These calculated values have been blurred a little, so none is exact.

When P42/mnm GeO2(100) on I-43d Bi4Si3O12(110) is treated with approximate r²SCAN+rVV10, the ideal work of separation (W_sep) is 0.2 J m⁻².
Turning to Na on Cd's site next to P on Te's site in zinc-blende CdTe (F-43m) (remark: the host may rearrange around Na_Cd–P_Te(+2); a lower state of Na_Cd–P_Te(+1) may be missing), the approximate HSE06 metastable trap level Et − Ev (2+/1+) amounts to 0.57 eV.
We report the approximate r²SCAN+rVV10 with HSE06 band edges VBO (bottom layer relative to the top layer) for the LaOCl/YOI vdW heterojunction (remark: this method failed a lab check: barrier for holes) as 0.87 eV.
The table lists the approximate HSE06 complex binding energy (positive if bound) for Fermi level at the host's own trapped electron's level for a vacancy of Si next to interstitial H in ZrSiO4 (I41/amd) (remark: v_Si can rearrange into a lower defect) as about 0.17 eV.
The approximate r2SCAN value of the lowest energy found at a separation of 3.91 Å relative to the nearest-neighbor pair (charge state +1) for a complex of C incorporated on the Si sublattice and O incorporated on the N sublattice in beta-Si3N4 is about 1.9 eV.
Evaluating the complex binding energy (positive if bound) for neutral pair from neutral constituents for a complex of As at a substitutional site and Te at a substitutional site in Si with approximate HSE06 gives about 0.93 eV.
For reference, the approximate HSE06 + SOC VBO (first layer relative to the second layer) for the Ge/In0.0625Ga0.9375As0.6875P0.3125 heterojunction, pseudomorphic on Ge(110) is about 0.9 eV.
Result for the WTeS/In2Se3-oct vdW heterojunction (remark: this method failed a lab check: barrier for holes), approximate r²SCAN+rVV10 with HSE06 band edges level, VBO (bottom layer relative to the top layer): about -0.63 eV.
Approximate r²SCAN (VASP, relaxed, spin orbit: False) electron injection barrier shift for an amorphous Ti0.50Si0.50 contact on Si (sample 25) with In at void site 1 of the film, next to 1 Ti and 8 Si atoms: about 0.08 eV.
